Neural-network predictions for possibly hypothetical materials (not simulated directly)

- RbBeF3 (Pnma): ML-r²SCAN electron mass (along c) 0.54 m_e